Properties predicted by machine learning for real and hypothetical materials (not first-principles results).

Crystal; Space group; System; Theory; Remark; Result
Y₆Co₂Ir; C2/m; -; ML-r²SCAN; -; B0 55 GPa
a-S₀.₇₃Se₀.₁₉Ga₀.₀₈; -; -; ML-HSE06; a learned potential made the glass; estimated Eg excluding tail states 2.50 eV
I4/mmm Gd2BiO2(001) on P-3m1 La2O3(0001), fit 3; -; -; ML-r2SCAN+rVV10 with HSE06 band edges; "this method failed a lab check; 4f levels left out"; Schottky barrier to the conduction band 1.20 eV
LiFeWO₄Cl; P1̄; -; ML-r2SCAN+U; -; electron band mass 5.5 m₀
a-Sb₀.₄Ge₀.₃Te₀.₁₉S₀.₁₁; -; -; an ML model of a learned potential; -; density 5.40 g/cc
Cu₃Au(111) on a Sc₂Si₂O₇(111) (thortveitite type) substrate; -; -; ML-r2SCAN+rVV10 with HSE06 band edges; -; Schottky barrier to the conduction band 2.34 eV
junction between LaInO₃ and PbZrO₃ on a (001) PbSnO₃ substrate; -; -; an ML model of a dielectric-dependent hybrid + SOC; this method failed a lab check; CBM of the second layer relative to the first layer -0.77 eV
Ta₂NbRh₃Si₃(010) surface; Amm2; -; ML-r²SCAN; -; surface energy σ 2.58 J/m^2
a-Al₀.₉Zr₀.₀₇Ti₀.₀₃Ox; -; -; ML-r²SCAN; a learned potential made the glass; static dielectric constant ε0 9.8
Li₆PuO₆; R3̄m; -; ML-r2SCAN+U; -; G 40.9 GPa
RhAu₂Bi₈(100) surface; C2/m; -; ML-r²SCAN; -; NH₃ adsorption energy using the regularized-restored SCAN (r²SCAN) functional -0.43 eV
Sn; I41/amd; dilute Se solute; ML-r²SCAN; -; solution energy relative to the elemental solute -0.20 eV
SnSe(100) [Pnma] on top of AgCd₂GaS₄(100) [Pmn2₁]; -; -; ML-r2SCAN+rVV10 with HSE06 band edges; -; VBM of the film relative to the substrate 1.26 eV
DyTi₄Se₈; C2; -; ML-r2SCAN, quasi-harmonic to first order; -; mean linear thermal expansion coefficient at 300 K from r2SCAN 11.2 ppm/K
InGaAs₂(100) [P4̄m2] [zincblende (110)] deposited on InGaZnO₄(112̄0) [R3m]; -; -; ML-r2SCAN+rVV10; this method failed a lab check; work of separation 1.01 J/m^2
Ga₈SbAs₇; F4̄3m; arsenic self-interstitial; ML-r2SCAN with HSE06 band edges; further charges may be stable; trap level Et − Ev (0/+) 0.25 eV